Estimates for ideal, clean interfaces

a Be(0001) coating on Sn-terminated Zr2SnC(0001) was studied in ML-predicted r2SCAN+rVV10 (remark: this method has passed no lab check, and failed one on pairs that react), where its work of separation (WoS) equals 1.8 J m⁻².
ZrSi2(010) on top of CsO(011) was studied in ML-predicted r2SCAN+rVV10 (remark: this method failed a lab check: work of separation), where its work of interfacial separation equals 0.51 J m⁻².
Within ML-predicted r2SCAN+rVV10, Ta(100) on top of cubic TaN(100) is found to have a work of interfacial separation of 2.9 J m⁻².
Within ML-predicted r2SCAN+rVV10, ZrW2(110) on top of GaF3(01-12) (remark: this method failed a lab check: work of separation) is found to have a work of interfacial separation of 2.02 J m⁻².
P-3m1 CaZn2As2(10-11) on P-3m1 SrMg2Sb2(0001) was studied in ML-predicted r2SCAN+rVV10, where its work of interfacial separation equals 0.8 J m⁻².
Within ML-predicted r2SCAN+rVV10, NbIr3(111) on top of Os(0001) is found to have a work of interfacial separation of 6.54 J m⁻².
Within ML-predicted r2SCAN+rVV10, V3Sb(111) on top of PtSi(100) is found to have a work of interfacial separation of 4.3 J m⁻².
MgAg(100) on top of CoSn(10-10) was studied in ML-predicted r2SCAN+rVV10, where its work of interfacial separation equals 2.08 J m⁻².
AgLaOS(001) on top of Al4C3(0001) was studied in ML-predicted r2SCAN+rVV10, where its work of interfacial separation equals 1.34 J m⁻².
Zr5Te4(110) on top of Pt2Si(100) was studied in ML-predicted r2SCAN+rVV10, where its work of interfacial separation equals 1.63 J m⁻².
Within ML-predicted r2SCAN+rVV10, Pm-3m KMgF3(100) on Pm-3m BaZrO3(100) is found to have a work of interfacial separation of 0.83 J m⁻².
Within ML-predicted r2SCAN+rVV10, Pd7Se4(010) on top of Mo3Te4(01-12) is found to have a work of interfacial separation of 1.11 J m⁻².
Within ML-predicted r2SCAN+rVV10, P-3m1 Ni2In3(0001) on Fd-3m Bi2Ru2O7(100) is found to have a work of interfacial separation of 1.78 J m⁻².
Within ML-predicted r2SCAN+rVV10, a TiAl(101) coating on α-silicon nitride-type Si3N4(10−10) (remark: this method failed its lab check) is found to have a work of separation (WoS) of 2.98 J m⁻².
Within ML-predicted r2SCAN+rVV10, Ca4P2O(001) on top of orthorhombic BaTiO3(100) is found to have a work of interfacial separation of 1.61 J m⁻².
Mo2N(001) on top of PdCoO2(01-12) was studied in ML-predicted r2SCAN+rVV10, where its work of interfacial separation equals 2.63 J m⁻².